# ML estimates for real and hypothetical materials (not calculations)

compound; theory; shortest film–substrate distance [Å]
monoclinic B4C(010) with a wurtzite-stannite Cu2MgSiSe4(010) overlayer; ML-r2SCAN+rVV10; 1.9
tetragonal PtS(101) with a tetragonal VNi3(001) overlayer; ML-r2SCAN+rVV10; 2.2
cubic CdS(100) with a cubic NaCl(100) overlayer; ML-r2SCAN+rVV10; 2.8
tetragonal CoSn2(100) with a fcc Al(111) overlayer; ML-r2SCAN+rVV10; 2.5
cubic Si(100) with a pyrite-type RuTe2(100) overlayer; ML-r2SCAN+rVV10; 2.4
zircon-type NbBO4(110) with a rock-salt NdSb(100) overlayer; ML-r2SCAN+rVV10; 2.4
P63/mmc WS2(0001) on Fm-3m CaO(100); ML-r2SCAN+rVV10; 3.1
cubic GaAs(110) with a cubic HfRu(110) overlayer; ML-r2SCAN+rVV10; 2.5
R-3 TiNb3O6(10-11) on Pa-3 PtP2(100); ML-r2SCAN+rVV10; 1.7
trigonal Ge2Sb2Te5(0001) with an AlB2-type ThNi2(10-10) overlayer; ML-r2SCAN+rVV10; 2.4
cubic antiperovskite Ca3PN(110) with a L12 Ni3Si(100) overlayer; ML-r2SCAN+rVV10; 1.9
hexagonal PtSb(10-10) with a hcp Os(0001) overlayer; ML-r2SCAN+rVV10; 2.6
trigonal Ta2C(01-11) with a fcc Cu(110) overlayer; ML-r2SCAN+rVV10; 2.0
SiC(110) (F-43m) with a trigonal ZrS2(0001) overlayer; ML-r2SCAN+rVV10; 2.1
palmierite-type Ba3V2O8(0001) with a hexagonal C(0001) overlayer; ML-r2SCAN+rVV10; 3.4
cubic Si(111) with a trigonal CuScS2(11-20) overlayer; ML-r2SCAN+rVV10; 2.2